TlCr₃Sb₂Te₈ (Cm); ML-r2SCAN meta-GGA; ΔH_f -0.33 eV atom⁻¹
SiTi₂N₄ (Cmcm), neutral vacancy on the N sublattice (V_N), N-rich growth conditions; ML-r2SCAN meta-GGA; formation energy 1.01 eV
monolayer GaTe on Sn(100); ML-r²SCAN+rVV10; unrelaxed separation energy per unit area 0.32 J/m^2
Al host with Ca solute at T = 500 K; ML-r2SCAN meta-GGA; free energy change per solute atom on segregation from the bulk to grain boundaries -1.11 eV
a-(Al₀.₅₈La₀.₂₄B₀.₁₈)₂O₃; ML-r2SCAN meta-GGA (remark: a learned potential made the glass); static relative permittivity 11.7
I4/mmm OsAl₂ (110) on Pnma antimony selenide (100); ML-r²SCAN+rVV10 with HSE06 band edges; E_v(OsAl₂) - E_v(Sb₂Se₃) 0.50 eV
Hf₄AgC₃ (P6₃/mmc), neutral vacancy on the Ag sublattice (V_Ag), Ag-rich growth conditions; ML-r2SCAN meta-GGA; formation energy 1.16 eV
lithium tetrafluoroaurate (C2/c), T/K = 300; ML-r2SCAN meta-GGA; isotopically pure lattice thermal conductivity 1.97 W/(m·K)
KSc2NbTeO8 (F-43m); ML-HSE06 hybrid DFT; estimated E_gap 3.34 eV
Y2MnV4P3 (P-4m2); ML-r2SCAN meta-GGA; ħω_p 2.34 eV
Y₇TcSi₈O₂₈ (P1); ML-r2SCAN meta-GGA; bulk elastic modulus 129 GPa
Ti₅Al₁₃Rh₄C₄ (Cmmm); ML-r2SCAN meta-GGA; bulk elastic modulus 162 GPa